Values estimated by a neural network for known or invented materials:

We ran ML-r²SCAN on Ag4RhOF9 (space group P-6m2) and found that its magnetic moment is 0.07 μB per atom.